ML estimates

Crystal & Theory & Remark & n-type SBH [eV] \\
\hline
Pd(100)/BP(110) Schottky contact & ML-r2SCAN+rVV10 with HSE06 band edges & this method failed a lab check & 1.3 \\
ScAl$_3$(111)/InGaAs$_2$(100) [zincblende (110)] Schottky contact & ML-r2SCAN+rVV10 with HSE06 band edges & this method failed a lab check & -0.1 \\
Fm-3m Ag(110) on P21/c TaON(100) & ML-r2SCAN+rVV10 with HSE06 band edges & this method failed a lab check & 0.3 \\
I4/mmm Gd2BiO2(001) on Pnma YAlO3(001) & ML-r2SCAN+rVV10 with HSE06 band edges & this method failed a lab check; 4f levels left out & 3.1 \\
ScSe(100)/ScNiBi(110) Schottky contact & ML-r2SCAN+rVV10 with HSE06 band edges & this method failed a lab check & 0.3 \\
Pt$_2$B(0001)/B$_4$C(010) Schottky contact & ML-r2SCAN+rVV10 with HSE06 band edges & this method failed a lab check & 2.6 \\
PdCoO$_2$(0001)/YCuS$_2$(100) Schottky contact, fit 2 & ML-r2SCAN+rVV10 with HSE06 band edges & this method failed a lab check & 1.2 \\
LaCu$_2$(10$\bar{1}$1)/PbSe(110) Schottky contact & ML-r2SCAN+rVV10 with HSE06 band edges & this method failed a lab check & -0.3 \\
YSe(100)/CaS(100) Schottky contact & ML-r2SCAN+rVV10 with HSE06 band edges & this method failed a lab check & 0.3 \\
LaZn$_5$(11$\bar{2}$1)/AgCu$_2$PS$_4$(110) Schottky contact & ML-r2SCAN+rVV10 with HSE06 band edges & this method failed a lab check & 1.3 \\
P-3m1 Ta2C(0001) on Fm-3m Rb2S(111) & ML-r2SCAN+rVV10 with HSE06 band edges & this method failed a lab check & 1.0 \\
Nb(100)/MgCl$_2$(0001) Schottky contact & ML-r2SCAN+rVV10 with HSE06 band edges & this method failed a lab check & 0.9 \\
Pm-3m ZrRu(100) on F-43m GaN(110) & ML-r2SCAN+rVV10 with HSE06 band edges & this method failed a lab check & 0.9 \\
Ni$_2$In$_3$(01$\bar{1}$1)/SrCd$_2$Sb$_2$(0001) [P$\bar{3}$m1] Schottky contact & ML-r2SCAN+rVV10 with HSE06 band edges & this method failed a lab check & 0.4 \\
ZrTe$_2$(0001)/YPtSb(110) Schottky contact & ML-r2SCAN+rVV10 with HSE06 band edges & this method failed a lab check & 0.8 \\
Nb$_3$Te(100)/ferroelectric orthorhombic HfO$_2$(100) Schottky contact & ML-r2SCAN+rVV10 with HSE06 band edges & this method failed a lab check & 1.6 \\
RuO$_2$(100)/cubic BN(110) Schottky contact & ML-r2SCAN+rVV10 with HSE06 band edges & this method failed a lab check & 4.4 \\
ZrSi(001)/NbO$_2$(101) Schottky contact & ML-r2SCAN+rVV10 with HSE06 band edges & this method failed a lab check & 0.3 \\
Ti$_3$AlN(110)/tetragonal BaTiO$_3$(110) Schottky contact, fit 2 & ML-r2SCAN+rVV10 with HSE06 band edges & this method failed a lab check & 0.0 \\
tetragonal YSi$_2$(103)/NaCl-type NdP(100) Schottky contact & ML-r2SCAN+rVV10 with HSE06 band edges & this method failed a lab check; 4f levels left out & -0.3 \\
Fm-3m Ag(100) on R-3m Bi2Te3(0001) & ML-r2SCAN+rVV10 with HSE06 band edges & this method failed a lab check & -0.8 \\
ScNi$_2$(110)/CaS(100) Schottky contact, fit 2 & ML-r2SCAN+rVV10 with HSE06 band edges & this method failed a lab check & 0.6 \\
ScPt(111)/Pb$_2$ZrTiO$_6$(110) [perovskite (100)] Schottky contact & ML-r2SCAN+rVV10 with HSE06 band edges & this method failed a lab check & 0.5 \\
Pt(100)/Bi$_2$TeO$_6$(010) Schottky contact & ML-r2SCAN+rVV10 with HSE06 band edges & this method failed a lab check & 0.6 \\
LaCu$_2$(0001)/FeP$_2$(001) Schottky contact, fit 3 & ML-r2SCAN+rVV10 with HSE06 band edges & this method failed a lab check & 0.8 \\
I4/mmm Pt2Si(101) on I41/a SrZnF4(101) & ML-r2SCAN+rVV10 with HSE06 band edges & this method failed a lab check & 3.1 \\
Sn(100)/Zn$_2$SnO$_4$(010) [spinel (110)] Schottky contact & ML-r2SCAN+rVV10 with HSE06 band edges & this method failed a lab check & 0.2 \\
HfMo$_2$(110)/SrMg$_2$As$_2$(0001) Schottky contact, fit 2 & ML-r2SCAN+rVV10 with HSE06 band edges & this method failed a lab check & 0.5 \\
Al(110)/ZnAl$_2$Se$_4$(100) Schottky contact & ML-r2SCAN+rVV10 with HSE06 band edges & this method failed a lab check & 1.4 \\
MgAg(100)/KNO$_3$(11$\bar{2}$0) Schottky contact & ML-r2SCAN+rVV10 with HSE06 band edges & this method failed a lab check & 0.6 \\
TaB$_2$(0001)/LaOS(110) Schottky contact & ML-r2SCAN+rVV10 with HSE06 band edges & this method failed a lab check & 2.2 \\
P6422 TaSi2(10-11) on Fd-3m MgAl2O4(110) & ML-r2SCAN+rVV10 with HSE06 band edges & this method failed a lab check & 3.1 \\